Machine-learning estimates, not calculations

Crystal & Functional & Remark & Work of separation [J/m²] \\
\hline
Pd(001) on SiC(11−20) (4H structure) & ML-r2SCAN+rVV10 & this method failed its lab check & 3.55 \\
R$\bar{3}$m MoB$_2$(10$\bar{1}$1) on a P4$_2$/mnm Ti$_2$N(110) substrate & ML-r2SCAN+rVV10 & - & 5.94 \\
P63/mmc Tc(10-10) on P-3m1 Hf2N2S(01-11) & ML-r2SCAN+rVV10 & this method failed a lab check: work of separation & 2.59 \\
F$\bar{4}$3m BeTe(100) on a Fm$\bar{3}$m LiF(100) substrate & ML-r2SCAN+rVV10 & - & 0.71 \\
Pmmn Cu$_3$Ge(001) on an I$\bar{4}$2d AgAlS$_2$(110) substrate & ML-r2SCAN+rVV10 & this method failed a lab check: work of separation & 1.19 \\
P6$_3$/mmc Er(0001) on a Pnma CaH$_2$(001) substrate & ML-r2SCAN+rVV10 & this method failed a lab check: work of separation & 1.69 \\
P$\bar{3}$m1 PdTe$_2$(0001) on a Pm$\bar{3}$m BaZrO$_3$(100) substrate & ML-r2SCAN+rVV10 & this method failed a lab check: work of separation & 0.49 \\
Fm$\bar{3}$m Co(100) on a C2/m NbTe$_2$(10$\bar{1}$) substrate & ML-r2SCAN+rVV10 & - & 1.51 \\
Fm$\bar{3}$m CdF$_2$(110) on an I$\bar{4}$2d CuAlS$_2$(110) substrate & ML-r2SCAN+rVV10 & - & 1.54 \\
Fm$\bar{3}$m ZrO$_2$(111) on a Pmn2$_1$ Cu$_2$ZnSiS$_4$(010) substrate & ML-r2SCAN+rVV10 & - & 0.73 \\
P4mm BaTiO$_3$(100) on a Fm$\bar{3}$m Li$_2$Se(110) substrate & ML-r2SCAN+rVV10 & - & 0.99 \\
P6$_3$/mmc Mg(0001) on a P6$_3$/mcm Hf$_5$Al$_3$N(10$\bar{1}$0) substrate & ML-r2SCAN+rVV10 & - & 1.97 \\
P6/mmm YCu$_5$(0001) on a P4$_1$2$_1$2 SiO$_2$(101) substrate & ML-r2SCAN+rVV10 & this method failed a lab check: work of separation & 1.5 \\
Cmcm Nb2B3(111) on P6/mmm AlB2(10-12) & ML-r2SCAN+rVV10 & - & 2.78 \\
Fm$\bar{3}$m LaS(100) on an I4/mmm HfH$_2$(101) substrate & ML-r2SCAN+rVV10 & - & 1.12 \\
Im-3m Fe(110) on P3121 IrGe4(10-11) & ML-r2SCAN+rVV10 & - & 3.37 \\